{"compound": "cubic VH2 (111)/cubic Ge (111)", "method": "ML-r2SCAN+rVV10", "remark": "this method failed a lab check", "ideal work of separation [J/m^2]": 1.52}
{"compound": "SrxCa1−xSnO3 (x = 0.5)/CaSnO3 heterostructure, (001) orientation, at the in-plane lattice constant of GdLuO3", "method": "an ML model of a dielectric-dependent hybrid+SOC", "remark": "this method failed a lab check", "VBO (first layer − the second layer) [eV]": 0.02}
{"compound": "Ce(001) on OsB2(110) (ruthenium diboride structure)", "method": "ML-r2SCAN+rVV10", "remark": "this method failed a lab check", "ideal work of separation [J/m^2]": 3.91}
{"compound": "Cu(001) on B-ended TiB2(0001) (aluminium diboride structure)", "method": "ML-r2SCAN+rVV10", "remark": "this method failed a lab check", "ideal work of separation [J/m^2]": 4.18}
{"compound": "cubic NdB6 (111)/hexagonal LaCu2 (0001)", "method": "ML-r2SCAN+rVV10", "remark": "this method failed a lab check", "ideal work of separation [J/m^2]": 2.21}
{"compound": "Zr3SnC", "space_group": "Pm-3m, No. 221", "method": "ML-r2SCAN", "resistivity ρ at 300 K [uOhm cm]": 65}
{"compound": "In0.25Ga0.75As0.6875Sb0.3125/GaAs0.5Sb0.5 on In0.5Al0.5As(001)", "method": "ML-HSE06+SOC", "remark": "this method failed a lab check", "CBO (second layer − the first layer) [eV]": 0.27}
{"compound": "In7Sb24AsS48", "space_group": "Cm, No. 8", "method": "ML-HSE06", "predicted energy band gap [eV]": 1.84}
{"compound": "Na2PtTe2", "space_group": "Cmc2_1, No. 36", "method": "ML-r2SCAN+rVV10", "formation energy from the elements [eV per atom]": -0.77}
{"compound": "melt-quenched amorphous Fe–Zr–Ta–B (65 at.% Fe, 15 at.% Zr, 3 at.% Ta and 17 at.% B)", "method": "ML-r2SCAN", "remark": "a learned potential made the glass; the modulus is about 15% above a fully relaxed glass's", "Young's modulus (Y) [GPa]": 142}
{"compound": "CaPb3 contact to CdZnTe2 (001)", "method": "ML-r2SCAN with HSE06 band edges", "remark": "this method failed a lab check", "n-type Schottky barrier height [eV]": 0.17}
{"compound": "AlBSb2", "space_group": "I-42d, No. 122", "method": "ML-r2SCAN+rVV10", "predicted energy band gap [eV]": 0.71}
{"compound": "NbRhB2", "space_group": "Pnma", "method": "ML-r2SCAN", "predicted energy band gap [eV]": 0.00}
{"compound": "CaVAsO7", "space_group": "Cmcm, No. 63", "method": "ML-r2SCAN", "formation energy from the elements [eV per atom]": -2.02}
{"compound": "CaBi2", "space_group": "Cmcm, No. 63", "system": "(110) face", "method": "ML-r2SCAN+rVV10", "surface energy γ [J/m^2]": 0.59}
{"compound": "Ta3Ca on an amorphous HfSiO4 substrate", "method": "ML-r2SCAN", "remark": "a learned potential made the glass", "ideal work of separation with unrelaxed surfaces [J/m^2]": 2.18}